Calculated results with some random noise added

| compound | space group | system | method | remark | result |
|---|---|---|---|---|---|
| monoclinic HfO2 | P21/c | Mg on Hf's site next to N on O's site | approximate HSE06 | the host may rearrange around Mg_Hf–N_O(+5); Mg_Hf–N_O(+5) may not be converged; Mg_Hf–N_O(+3) has rearranged away from the named sites | +5/+3 charge-state transition energy above the VBM 0.7 eV |
| 4H-SiC | - | S at a site normally held by C and a single O interstitial on neighbouring sites | approximate HSE06 | at or just beyond a band edge in HSE06 | 0/-1 thermodynamic level (from VBM) 3.83 eV |
| sapphire (Al2O3) | - | 1NN complex of C at a site normally held by Al with C occupying one O site | approximate HSE06 | the host may rearrange around C_Al–C_O(+7); C_Al–C_O(+7) may not be converged; C_Al–C_O(+5) may not be converged; the host may rearrange around C_Al–C_O(+5); a level of C_Al–C_O may be missing | +7/+5 ionization level above the VBM 0.4 eV |
| Hf0.5Zr0.5O2 in hafnia's polar orthorhombic form, with Hf and Zr in alternate (001) planes | - | nearest-neighbor pair of gallium at a hafnium site and aluminum at a hafnium site | approximate HSE06 | the host may rearrange around Al_Hf–Ga_Hf(0) | position of the 0/-2 level above the VBM 2.07 eV |
| β-Si3N4 | - | complex of P on the Si sublattice and the C_N substitutional defect at nearest-neighbour separation | approximate HSE06 | some electrons of C_N–P_Si(-4) may be the host's own; C_N–P_Si(-4) may not be converged | E(-2/-4) − E_VBM 5.72 eV |
| monoclinic ZrO2 | - | C_O-Cl_O pair | approximate HSE06 | the host may rearrange around C_O–Cl_O(+7); C_O–Cl_O(+7) may not be converged; a level of C_O–Cl_O may be missing | position of the +7/+4 level above the VBM 2.34 eV |